Values estimated by a neural network for possibly hypothetical materials

formula & method & remark & n-type Schottky barrier height [eV] \\
\hline
film of ZrVSi on H-terminated diamond(110) & ML-r2SCAN with HSE06 band edges & this method failed a lab check & 4.79 \\
film of Ni₂In on Ga₂AsP(001) & ML-r2SCAN with HSE06 band edges & this method failed a lab check & 1.13 \\
film of NiBi₂ on AlGaN₂(0001) & ML-r2SCAN with HSE06 band edges & this method failed a lab check & 1.44 \\
film of TiNi₃ on H-terminated diamond(110) & ML-r2SCAN with HSE06 band edges & this method failed a lab check & 4.85 \\
film of InBi on AlGaAs₂(001) & ML-r2SCAN with HSE06 band edges & this method failed a lab check & 1.17 \\
FeCo2Si on ZnTe(001) & ML-r2SCAN with HSE06 band edges & this method failed a lab check & 1.38 \\
film of VNi₃ on Ge(100) & ML-r2SCAN with HSE06 band edges & this method failed a lab check & 0.56 \\
film of ScCo on 3C-SiC(100) & ML-r2SCAN with HSE06 band edges & this method failed a lab check & 0.22 \\
ZrAg on β-Ga2O3(-201) & ML-r2SCAN with HSE06 band edges & this method failed a lab check & -0.26 \\
film of Ni on Ge(111) & ML-r2SCAN with HSE06 band edges & this method failed a lab check & 0.64 \\
film of HfNi₂Ga on O-terminated diamond(111) & ML-r2SCAN with HSE06 band edges & this method failed a lab check & 3.81 \\
film of LaB₆ on Si(110) & ML-r2SCAN with HSE06 band edges & this method failed a lab check & 0.43 \\
film of PdH on GaAs(100) & ML-r2SCAN with HSE06 band edges & this method failed a lab check & 0.67 \\
film of Pt₂Ge on AlGaN₂(000-1) & ML-r2SCAN with HSE06 band edges & this method failed a lab check & 2.27 \\
film of CoSi₂ on AlAs(110) & ML-r2SCAN with HSE06 band edges & this method failed a lab check & 0.88 \\
film of RhPb₂ on 4H-SiC(0001) & ML-r2SCAN with HSE06 band edges & this method failed a lab check & 1.37 \\
film of Pd₂Ga on InP(110) & ML-r2SCAN with HSE06 band edges & this method failed a lab check & 0.37 \\
film of Ti₂Pd on Si(111), with segregated Pt & ML-r2SCAN with HSE06 band edges & this method failed a lab check & 0.42 \\
film of Ti₂Ga₃ on GaN(10-10) & ML-r2SCAN with HSE06 band edges & this method failed a lab check & 0.65 \\
film of Ta₂C on Ga₂AsSb(001) & ML-r2SCAN with HSE06 band edges & this method failed a lab check & 0.05 \\
film of Mo₃Ga on GaN(000-1) & ML-r2SCAN with HSE06 band edges & this method failed a lab check & 1.02 \\
MgB2 on GaN(10-10) & ML-r2SCAN with HSE06 band edges & this method failed a lab check & 1.13 \\
Ta3Au on AlN(0001) & ML-r2SCAN with HSE06 band edges & this method failed a lab check & 2.54 \\
Ni2Ga3 on Si(110) & ML-r2SCAN with HSE06 band edges & this method failed a lab check & 0.52 \\
Mo3Ga on AlN(0001) & ML-r2SCAN with HSE06 band edges & this method failed a lab check & 2.37 \\
film of NbRh₃ on O-terminated diamond(100) & ML-r2SCAN with HSE06 band edges & this method failed a lab check & 3.40 \\
film of ScSb on β-Ga₂O₃(100) & ML-r2SCAN with HSE06 band edges & this method failed a lab check & 0.13 \\
LaPd5 on c-BN(001) & ML-r2SCAN with HSE06 band edges & this method failed a lab check & 3.97 \\
film of Cr₃Ge on α-Ga₂O₃(0001) & ML-r2SCAN with HSE06 band edges & this method failed a lab check & 0.97 \\
ZrIr2 on β-Ga2O3(100) & ML-r2SCAN with HSE06 band edges & this method failed a lab check & 0.28 \\
film of Mo₃S₄ on BAs(001) & ML-r2SCAN with HSE06 band edges & this method failed a lab check & 1.25 \\
film of CoAl on ZnO(000-1) & ML-r2SCAN with HSE06 band edges & this method failed a lab check & -0.08 \\